Properties predicted by machine learning (not calculations):

At the ML-r2SCAN level, CaMnAgP (P4/nmm, #129) shows a shear modulus of 29.0 GPa. At the ML-r²SCAN+U and HSE06 level, sodium iron double tungstate (P-3m1, #164) shows an electronic permittivity of 3.29. According to ML-r2SCAN, Ag2La8O8S5 (I4/mmm, #139) has a shear modulus of 38.9 GPa. At the ML-HSE06 level, Ba4Mn2O7 (Cmce, #64) shows an electronic permittivity of 4.33. At the ML-r²SCAN+rVV10 with HSE06 band edges level, C2/c Li3TaO4(001) on Pn-3m Cu2O(111) shows a valence offset (film less substrate) of -2.79 eV. According to ML-r2SCAN, NiRuP(11-21) (P-62m, #189) has an adsorption energy of O by r2SCAN of -0.07 eV. At the ML-r²SCAN and PBEsol+U level, Rb3YbV2O8 (P-3m1, #164) shows a static dielectric constant of 11.5. At the ML-r²SCAN+rVV10 with HSE06 band edges level, a Rh(111) coating on Sr-terminated SrHfO3(101) shows an electron barrier of 2.91 eV. At the ML-r²SCAN+rVV10 with HSE06 band edges level, fcc Cu(100)/zircon-type CaCrO4(101) (remark: this method failed a lab check) shows an electron barrier of 0.28 eV. At the ML-r2SCAN level, the amorphous Al2O3–largely disordered Ca interface (remark: a learned potential made the glass; this method failed a lab check) shows an effective work function of 3.14 eV. At the ML-r²SCAN+rVV10 level, Ba6Mg3Zn2Ag2Br24 (P-1, #2) shows a bulk modulus of 27.5 GPa. At the ML-r²SCAN with HSE06 band edges level, a Ni-for-Zr substitution (Ni_Zr) in polar orthorhombic zirconium oxide (remark: further charges may be stable) shows a transition level above valence band (0/-1) of 1.38 eV. At the ML-r2SCAN level, NbN on top of Ga2AsSb(110) shows an interface energy of 0.65 J/m². According to ML-r²SCAN+rVV10, amorphous Sb53Se28Te19 (remark: a learned potential made the glass) has a formation energy of -0.04 eV/atom. At the ML-r2SCAN level, Cs3InSbAs (C2/m, #12) (at T = 300 K) shows an isotopically pure lattice thermal conductivity of 0.319 W/(m K). At the ML-r2SCAN level, RhPtAuIn (Pm-3m, #221) shows an estimated band gap of 0.00 eV.